Approximate values from a learned model for real and hypothetical materials.

When TaNiPd2Ir2 [Pmc21] is calculated with ML-r²SCAN, the Drude plasma frequency is 3.16 eV.
We ran ML-r²SCAN on Al7 Hf3 Pd21 Pt7 [No. 6] and found that its Drude plasma frequency is 2.92 eV.
When Cs1 Hg4 Na6 [No. 123] is calculated with ML-r²SCAN, the Drude plasma frequency is 3.49 eV.
When Co2 Ge6 Ru1 Ti6 [No. 12] is calculated with ML-r²SCAN, the Drude plasma frequency is 1.80 eV.
We ran ML-r²SCAN on Ag1 Co2 Mg2 Pt9 V4 [No. 123] and found that its Drude plasma frequency is 3.65 eV.
We ran ML-r²SCAN on YHf [Cmcm] and found that its Drude plasma frequency is 2.98 eV.
When Mo6 Rh5 Zr1 [No. 15] is calculated with ML-r²SCAN, the intraband plasma energy at the r2SCAN level is 4.49 eV.
We ran ML-r²SCAN on Al1 H2 [No. 139] and found that its Drude plasma frequency is 5.32 eV.